To the reader: each result here is what a machine-learned model estimates the named functional would give, not a calculation or measurement. Some random noise has been added.

In the ML-HSE06 description of the complex formed when the Mo_i defect joins a complex of one vacancy and four Te on adjoining lattice sites in Si-I (remark: all defects neutral), the incremental interstitial binding energy is about 0.5 eV.
Within ML-HSE06, the trapping energy (energy released when the neutral cluster binds one more neutral interstitial) for a single Fe interstitial held at the dopant-decorated vacancy Te2V in diamond-cubic germanium (Fd-3m) comes to 2.46 eV.
Within ML-r²SCAN, the interface segregation energy for the F interstitial at an interface site in the Er5Si3/SiGe(001) stack (remark: an idealized interface) comes to about -2.98 eV.
Our ML-HSE06 estimate of the E_bind for neutral defects (isolated defects minus complex) for an interstitial sodium atom adjacent to an antimony-for-silicon substitution (Na_i–Sb_Si) in quartz (SiO2) (P3_221) is about 1.21 eV.
ML-r²SCAN | the Sr(111)/N-terminated Ta2N(-12-11) interface with S impurities at 4.9e14 cm⁻² (remark: not checked against measurements) | relaxed work of separation (impurity left on the energetically preferred surface) | 1.0 J/m²
Note on an extra Ru atom between lattice sites at the junction of Hf5Ge3 (Mn5Si3 type) and Si(111) (remark: an idealized interface): solute segregation energy (energy with the dopant at its preferred interface site less that with it in the semiconductor) with ML-r²SCAN is -2.94 eV.
